Properties predicted by machine learning for known or invented materials (not simulated directly).

| formula | symmetry | system | functional | remark | result |
|---|---|---|---|---|---|
| RuAg₃F₇ | No. 8 | - | ML-r²SCAN | - | electronic permittivity 3.76 |
| AlAgTeSe | No. 24 | terbium-for-silver substitution | ML-HSE | further charges may be stable; 4f levels left out | transition level above valence band (+1/0) 1.74 eV |
| Pt₄YBa | No. 216 | - | ML-r²SCAN | - | energy of formation -0.95 eV per atom |
| Fm-3m ScSb(100) on P63/mmc YCuO2(11-22) | - | - | ML-r2SCAN+rVV10 with HSE06 band edges | this method failed a lab check | electron barrier 1.64 eV |
| Al₂WRh | No. 164 | (011̄4)-oriented surface | ML-r2SCAN+rVV10 | - | work function 4.75 eV |
| AuMg₂O₂Cl | No. 166 | - | ML-r²SCAN | - | shear modulus 36.9 GPa |
| MgFe₄Mo₄O₁₆ | No. 38 | - | ML-HSE | - | predicted band gap 1.42 eV |
| SbO₅P | No. 19 | antisite Sb on the P sublattice (Sb_P), under the most favorable growth conditions for the defect | ML-r2SCAN with HSE06 band edges | further charges may be stable | formation energy with Fermi level in mid gap 1.39 eV |
| ZrLaTaOx glass (Zr:La:Ta = 65:28:7) | - | - | ML-r2SCAN+rVV10 | a learned potential made the glass | Young's modulus 116 GPa |
| Mg3Al3P5 | P1 | - | ML-DD-RSH-CAM | - | predicted band gap 2.74 eV |
| HfMgCs₂S₄ | No. 10 | - | ML-r²SCAN | - | predicted band gap 1.56 eV |
| RuIr₂Si | No. 216 | - | ML-HSE | - | predicted band gap 0.00 eV |
| TbCeP₄Ir₄ | No. 166 | - | ML-r²SCAN | 4f levels left out | predicted band gap 0.00 eV |
| Hf₃Y₁₀S₁₅O₃ | No. 139 | - | ML-r2SCAN+rVV10 | - | predicted band gap 0.00 eV |
| Nb₂Ra₃O₈ | No. 166 | (011̄5)-oriented surface | ML-r²SCAN | - | adsorption energy of CO by r2SCAN -0.41 eV |
| MgV₂O₆(001) [C2/m] on Cu₃TaSe₄(110) [P4̄3m] | - | - | ML-r2SCAN+rVV10 | this method failed a lab check | work of separation 0.50 J/m² |